According to ML-r2SCAN+rVV10 with HSE06 band edges, monolayer α-In2Se3 (octahedral In down) on Ni(111) (remark: this method failed a lab check) has an electron barrier of -0.3 eV.

At the ML-r2SCAN+rVV10 with HSE06 band edges level, single-layer Bi2Te3 contacted by Hf(0001) (remark: this method failed a lab check) shows an electron barrier of -0.7 eV.

According to ML-r2SCAN+rVV10 with HSE06 band edges, monolayer BiOCl on Pd(110) (remark: this method failed a lab check) has an electron barrier of 0.0 eV.

According to ML-r2SCAN+rVV10 with HSE06 band edges, single-layer TiS3 contacted by Mo(100) (remark: this method failed a lab check) has an electron barrier of 0.0 eV.

According to ML-r2SCAN+rVV10 with HSE06 band edges, monolayer GeSe on Pt(111) (remark: this method failed a lab check) has an electron barrier of 1.0 eV.

At the ML-r2SCAN+rVV10 with HSE06 band edges level, monolayer PdSe2 on ZrC(100) (remark: this method failed a lab check) shows an electron barrier of 0.9 eV.

According to ML-r2SCAN+rVV10 with HSE06 band edges, single-layer antimonene contacted by Ag(100) (remark: this method failed a lab check) has an electron barrier of 0.6 eV.

According to ML-r2SCAN+rVV10 with HSE06 band edges, monolayer arsenene on TaC(100) (remark: this method failed a lab check) has an electron barrier of 0.3 eV.

According to ML-r2SCAN+rVV10 with HSE06 band edges, single-layer SnO contacted by AuAl2(111) (remark: this method failed a lab check) has an electron barrier of 1.6 eV.

At the ML-r2SCAN+rVV10 with HSE06 band edges level, single-layer GaSe contacted by Ni(111) (remark: this method failed a lab check) shows an electron barrier of 0.9 eV.

At the ML-r2SCAN+rVV10 with HSE06 band edges level, single-layer MoSe2 contacted by Bi(01-12) (remark: this method failed a lab check) shows an electron barrier of 0.6 eV.

According to ML-r2SCAN+rVV10 with HSE06 band edges, single-layer GaSe contacted by Bi(0001) (remark: this method failed a lab check) has an electron barrier of 0.6 eV.

At the ML-r2SCAN+rVV10 with HSE06 band edges level, single-layer GaTe contacted by NiTe2 (remark: this method failed a lab check) shows an electron barrier of 0.9 eV.

At the ML-r2SCAN+rVV10 with HSE06 band edges level, single-layer MoS2 contacted by Cu(111) (remark: this method failed a lab check) shows an electron barrier of 0.5 eV.

At the ML-r2SCAN+rVV10 with HSE06 band edges level, monolayer SnSe2 on PtTe (remark: this method failed a lab check) shows an electron barrier of 0.2 eV.

At the ML-r2SCAN+rVV10 with HSE06 band edges level, single-layer HfSe2 contacted by Ir(100) (remark: this method failed a lab check) shows an electron barrier of 0.5 eV.